Approximate values from a learned model for real and hypothetical materials:

ML-LDA predicts that a (211)-oriented surface of RhNb (No. 221) has an electron work function of 4.33 eV.
ML-r2SCAN predicts that a (211)-oriented surface of Ag5TaAl2 (No. 72) has an electron work function of 4.36 eV.
ML-r2SCAN predicts that the (10-10) surface of Y4OsOIn2 (P-3m1) has an electron work function of 3.28 eV.
ML-PBEsol gives a (01-12)-oriented surface of Ga4Ti6HfGeC3 (No. 164) an electron work function of 4.01 eV.